Compound & Symmetry & Method & Electron effective mass [m_0] \\
\hline
Cs$_{3}$Tl$_{3}$BaBr$_{8}$ & Pm & ML-r²SCAN+rVV10 & 0.7 \\
RbZn$_{4}$Sb$_{3}$O$_{12}$ & R3 & ML-r²SCAN & 0.3 \\